| Crystal | Space group | Theory | Estimated offset of the absorption onset above the band gap [eV] |
|---|---|---|---|
| rhombohedral CoZrF<sub>6</sub> | R-3 | ML-r2SCAN+U shifted to the HSE06 gap | 0.722 |
| trigonal ZnInMoF<sub>6</sub> | P312 | ML-r2SCAN+U shifted to the HSE06 gap | 0.259 |